What's the ML-estimated E_g of GeTe₀.₀₄Se₀.₉₆? It's 1.4 electronvolts.